Rb₃HTe (space group P3₁21); ML-r²SCAN+rVV10; average electron effective mass 0.43 m0
RbNaNpCl₆ (space group P3̄1c); ML-r²SCAN+rVV10; average electron effective mass 44 m0
Ba₂Ga₂SiO₇ (space group P2₁); ML-r2SCAN; average electron effective mass 0.43 m0
AgCuF₃ (space group Pnnm); ML-r²SCAN+U; average electron effective mass 7.4 m0
Mg₆Cu₃N₅ (space group P4₂mc); ML-r2SCAN; average electron effective mass 0.43 m0
Na₃LaBi₂Se₆ (space group P3̄); ML-r²SCAN+rVV10, without spin-orbit coupling, over all directions; average electron effective mass 0.57 m0
lithium zinc vanadate (LiZnVO₄) (space group R3); ML-r²SCAN+U; average electron effective mass 8.3 m0
Na₃H₂I (space group Immm); ML-r2SCAN; average electron effective mass 0.55 m0
CuInSb2Te5 (space group Cmc21); ML-r²SCAN+rVV10; average electron effective mass 0.258 m0
BaAg₂SiSe₃Te (space group Cm); ML-r²SCAN+rVV10; average electron effective mass 0.236 m0
Ag₂MnSiSe₄ (space group Pmn2₁); ML-r²SCAN+rVV10; average electron effective mass 0.221 m0
Mg₃GeN₃ (space group R3̄); ML-r2SCAN; average electron effective mass 0.55 m0